These notes report only estimates from a machine-learned model of what the named methods would give, not calculations or measurements. Some random noise has been added.

The binding energy (cost of moving the two defects far apart, all species neutral) that ML-predicted HSE06 assigns to a pair of adjacent defects in silicon comprising substitutional Ru and substitutional Nb on the Si site is about 2.4 eV.
Turning to Mn substituting for Sn and the Ta interstitial on neighbouring sites in rutile SnO2, the ML-predicted HSE06 neutral-pair binding energy amounts to 3.7 eV.
In ML-predicted HSE06, the pair dissociation energy (energy needed to split the neutral pair into isolated neutral defects) associated with SiGe containing a single S atom replacing Si and an interstitial Na atom as nearest neighbours is 1.1 eV.
The value we adopt for the ML-predicted HSE06 total binding energy (neutral cluster relative to all its separate neutral parts, positive if bound) of a vacancy whose nearest neighbours include three Ga in silicon is 4.5 eV.
As for the nearest-neighbour pair of the S_i defect and Te on the N sublattice in GaN (P63mc), the neutral complex binding energy with ML-predicted HSE06 comes out at about 1.98 eV.
